Machine-learning estimates, not calculations

{"compound": "monoclinic hafnium dioxide", "space_group": "P2₁/c, No. 14", "system": "La–Na defect pair (La(Hf)–Na(Hf))", "method": "ML-HSE", "remark": "shallow levels aren't counted", "charge-state transition level (-2/-4) referenced to the VBM [eV]": 2.14}